Estimated by a model fitted to DFT

[estimated hybrid DFT (HSE06)] zinc-blende GaAs (F-43m), Sn on Ga's site next to interstitial Co (remark: shallow levels aren't counted): (0/2+) level relative to the valence band maximum = 1.22 eV
[ML-predicted hybrid DFT (HSE06)] molybdenite (molybdenum disulphide) (P6_3/mmc, #194), nearest-neighbor Si_{Mo}–W_{Mo} pair (remark: shallow levels aren't counted): (2-/1-) level relative to the valence band maximum = 0.85 eV
[ML-predicted hybrid DFT (HSE06)] 2H-WS2 (P63/mmc), Ge on W's site next to Na on W's site (remark: shallow levels aren't counted): (1-/0) level relative to the valence band maximum = 0.04 eV
[surrogate hybrid DFT (HSE06)] germanium, nearest-neighbor C_{i}–N_{i} pair (remark: shallow levels aren't counted): (1-/0) level relative to the valence band maximum = 0.55 eV
[ML-hybrid DFT (HSE06)] alpha-quartz GeO2 (P3121), C on O's site next to C on O's site (remark: shallow levels aren't counted): (2+/3+) level relative to the valence band maximum = 0.29 eV
[surrogate hybrid DFT (HSE06)] HfO2 (Pca21), Br on O's site next to a vacancy of O (remark: shallow levels aren't counted): (1-/1+) level relative to the valence band maximum = 5.03 eV
[ML-predicted hybrid DFT (HSE06)] rutile stannic oxide (P4_2/mnm, #136), nearest-neighbor Li_{Sn}–Sc_{Sn} pair (remark: shallow levels aren't counted): (3-/2-) level relative to the valence band maximum = 1.97 eV
[estimated hybrid DFT (HSE06)] zinc-blende Si0.5Ge0.5, nearest-neighbor N_{i}–Na_{i} pair, compositionally ordered alloy (remark: shallow levels aren't counted): (0/1+) level relative to the valence band maximum = 0.09 eV
[ML-hybrid DFT (HSE06)] α-aluminum oxide, nearest-neighbor Fe_{Al}–Ti_{Al} pair (remark: shallow levels aren't counted): (2-/1-) level relative to the valence band maximum = 6.75 eV
[ML-predicted hybrid DFT (HSE06)] hafnium orthosilicate (I4_1/amd, #141), nearest-neighbor Si_{Hf}–Zn_{Hf} pair (remark: shallow levels aren't counted): (3-/2-) level relative to the valence band maximum = 5.77 eV
[ML-predicted hybrid DFT (HSE06)] beta-gallium(III) oxide (C2/m, #12), nearest-neighbor C_{O}–K_{i} pair (remark: shallow levels aren't counted): (3+/5+) level relative to the valence band maximum = 1.87 eV
[ML-hybrid DFT (HSE06)] zinc telluride, nearest-neighbor W_{Zn}–Cl_{i} pair (remark: shallow levels aren't counted): (1-/0) level relative to the valence band maximum = 1.22 eV
[surrogate hybrid DFT (HSE06)] ordered Hf0.5Zr0.5O2 (Pc, #7), nearest-neighbor Y_{Zr}–O_{i} pair, compositionally ordered alloy (remark: shallow levels aren't counted): (1+/2+) level relative to the valence band maximum = 0.58 eV
[ML-estimated hybrid DFT (HSE06)] boron nitride (F-43m, #216), nearest-neighbor Mg_{B}–Co_{i} pair (remark: shallow levels aren't counted): (0/1+) level relative to the valence band maximum = 2.74 eV
[ML-estimated hybrid DFT (HSE06)] bixbyite indium(III) oxide (Ia-3, #206), nearest-neighbor N_{O}–Li_{i} pair (remark: shallow levels aren't counted): (4+/5+) level relative to the valence band maximum = 0.68 eV
[surrogate hybrid DFT (HSE06)] 4H-SiC (P63mc), Ge on Si's site next to interstitial Ni (remark: shallow levels aren't counted): (1-/0) level relative to the valence band maximum = 3.01 eV